Provenance: each value below was estimated by a machine-learned model emulating the named method, and none was calculated or measured. Some random noise has been added.

Surrogate DFT-r2SCAN interfacial segregation energy (energy at the preferred interface site, taking the semiconductor interior as zero) for one Cl atom in an interstitial position at the junction of ScNiGa2 and Si(001) (remark: an idealized interface): -3.70 eV.
The pair binding energy (positive means attraction) for neutral defects that surrogate DFT-HSE06 assigns to a Co_Ge-C_Ge pair in zinc-blende SiGe (an ordered alloy) is about -0.01 eV.
As for an Au–Se defect pair (Au_i–Se_Ge) in Ge, the Eb (neutral defects, > 0 is attractive) with surrogate DFT-HSE06 comes out at about 0.9 eV.
With exchange and correlation described by surrogate DFT-HSE06, the binding energy (positive if they attract) (between neutral defects) for interstitial Fe next to interstitial W in cubic Sc2O3 (Ia-3) is 0.3 eV.
Surrogate DFT-HSE06 predicts the E_bind (energy cost of separating the pair) for neutral defects for interstitial Cl next to interstitial Fe in zinc-blende ZnS (F-43m) to be about 3.52 eV.
Note on a gold–boron defect pair (Au(Y)–B(i)) in cubic yttrium sesquioxide: Eb (energy released on pairing) for neutral defects with surrogate DFT-HSE06 is about 6.9 eV.
The surrogate DFT-HSE06 result for the binding energy of the complex for neutral pair from neutral constituents (positive if bound) of the Au_i–Ni_i complex in zinc-blende Si0.5Ge0.5 (F-43m, an ordered alloy) is 1.2 eV.
Modelling an interface holding an amount of Cl equivalent to 0.25 ML between Pt(111) and ZrO2(210) (polar orthorhombic hafnia type) (remark: not checked against measurements) with surrogate DFT-r2SCAN, one finds that the relaxed separation work (lower of the values for leaving the impurity on the film or on the substrate) is 0.33 J/m2.
The surrogate r2SCAN+rVV10 functional places the work of separation after relaxation for a film of Fe(110) on La-ended X1 oxyorthosilicate-type La2SiO5(010) with O at an areal density of 6.5 nm^-2 at the interface (remark: this method failed a lab check: a work of adhesion's change between two substrates) at 1.05 J/m2.
The entry for the Y–Ga complex (Y<sub>Si</sub>–Ga<sub>Si</sub>) in diamond cubic silicon (Fd-3m, cubic) records the surrogate DFT-HSE06 binding energy (neutral defects, positive means attraction) as 1.09 eV.
The surrogate DFT-HSE06 functional places the binding energy (positive if they attract) (between neutral defects) for Ga on Mg's site next to interstitial Mn in MgO (Fm-3m) at 2.8 eV.
Modelling the Sn2Te2V cluster in elemental silicon-I with surrogate DFT-HSE06, one finds that the total binding energy (energy released on assembling the neutral cluster from isolated neutral defects) is 7.1 eV.
The pairing energy for neutral defects (positive means attraction) for a Mo-for-In substitution paired with interstitial Cr in InP, according to surrogate DFT-HSE06, is 1.50 eV.
Checked the surrogate r2SCAN+rVV10 film-substrate work of separation (including relaxation, with the impurity remaining on the surface where it is more stable) for the Pt(111)/rock salt-type VN(001) boundary decorated with H at a dose of 9.8e14 cm^-2 (remark: this method has passed no lab check, and failed one on pairs that react) and got 1.2 J/m2.
The interface segregation energy (lowest-energy interface site minus semiconductor bulk site) obtained with surrogate DFT-r2SCAN for a single Co interstitial at the interface of Ge(110) with an overlayer of Mo (remark: an idealized interface) is -3.04 eV.
